* Ag2MgScTe4 (I-4, no. 82): ML-r²SCAN+rVV10 predicted band-gap energy 0.00 eV
* CIrO$_{4}$ (Cmmm): ML-r2SCAN meta-GGA predicted band-gap energy 0.00 eV
* Ce3Hf2As3 (P63/mcm): ML-r2SCAN meta-GGA predicted band-gap energy 0.00 eV
* BaNi$_{35}$Zn$_{22}$Si$_{6}$ (Cmmm): ML-r2SCAN meta-GGA predicted band-gap energy 0.00 eV